Values estimated by a neural network for possibly hypothetical materials

## intermetallic V₂Pd₉Zn in No. 123
ML-r²SCAN results
hydrostatic bulk modulus: 178 GPa